Estimated by a model fitted to DFT

Formula & Space group & System & Functional & Result \\
\hline
rock-salt MgO & - & one N atom in an interstitial position directly beside the Al-on-Mg substitution & ML-estimated HSE06 & binding energy with the Fermi level at mid-gap 0.85 eV \\
4H-SiC & - & As occupying one C site directly beside substitutional In on the Si site & ML-predicted HSE06 & binding energy with pair and constituents neutral 3.13 eV \\
β-Si3N4 & - & Y at a Si site beside Ta substituting for Si & ML-HSE06 & energy released by the reaction Ta_Si(+1) + Y_Si(0) → Ta_Si–Y_Si(+1) 0.4 eV \\
wurtzite ZnO & P63mc & nearest-neighbour configuration of the Cl interstitial and one F atom in place of a host O atom & estimated HSE06 & binding energy (positive if they attract) (F_O(+1) + Cl_i(+1) → F_O–Cl_i(+2)) -0.47 eV \\
HfSiO4 & I41/amd & substitutional C on the Hf site in the first coordination shell of Ag substituting for Hf & ML-estimated HSE06 & binding energy (positive if they attract) (Ag_Hf(-3) + C_Hf(-4) → Ag_Hf–C_Hf(-7)) -2.12 eV \\
monoclinic HfO2 & - & first-neighbour pair formed by an extra Ni atom between lattice sites and one Zr atom in place of a host Hf atom & surrogate HSE06 & binding energy (positive if they attract) (between neutral defects) 0.11 eV \\
m-ZrO2 & - & complex of indium on the zirconium site and a Co_i interstitial & ML-predicted HSE06 & binding energy (attraction positive) for In_Zr(-1) + Co_i(+2) → In_Zr–Co_i(+1) 0.73 eV \\
diamond & - & Sc atom occupying a C site paired with interstitial N & ML-predicted HSE06 & binding energy (positive if they attract) (Sc_C(-1) + N_i(0) → Sc_C–N_i(-1)) 1.41 eV \\
α-quartz SiO2 & - & Al on Si's site next to Br on O's site & ML-predicted HSE06 & binding energy (positive if they attract) (between neutral defects) 6.28 eV \\
2H-WS2 & P63/mmc & single S vacancy with the Ti-on-W substitution as its nearest neighbour & surrogate HSE06 & binding energy (positive if they attract) (Ti_W(-1) + v_S(0) → Ti_W–v_S(-1)) 0.34 eV \\
wurtzite GaN & - & Ca_Ga-Ni_Ga pair & surrogate HSE06 & Fermi-level-dependent binding energy at the valence band's top 0.66 eV \\
sapphire (Al2O3) & - & interstitial Cu beside a C_Al substitution & estimated HSE06 & binding energy for C_Al(-3) + Cu_i(0) → C_Al–Cu_i(-3) 4.67 eV \\
Hf0.5Zr0.5O2 in hafnia's polar orthorhombic form, with Hf and Zr in alternate (001) planes & - & F_i defect next to the Se-on-O substitution & estimated HSE06 & binding energy evaluated at mid-gap 0.48 eV \\
cuprite Cu2O & - & F_i-H_i complex & ML-HSE06 & stabilization energy of the pair in F_i(-1) + H_i(0) → F_i–H_i(-1) 0.39 eV \\
β-Ga2O3 & - & C-on-O substitution paired with C on the Ga sublattice at nearest-neighbour distance & ML-HSE06 & defect-pair binding energy for C_Ga(+1) + C_O(0) → C_Ga–C_O(+1) 2.09 eV \\
hexagonal La2O3 & - & F_O-Mg_La complex & estimated HSE06 & charge-neutral pair binding energy 4.66 eV \\